Formula  Space group  System  Theory  Surface energy [J/m²]
(0 0 1)-oriented tetragonal KCd₄P₃ surface  P4/mmm  -  ML-r²SCAN+rVV10  0.39
FeB2  Pmmn  (012) surface  ML-DFT-PBEsol  2.81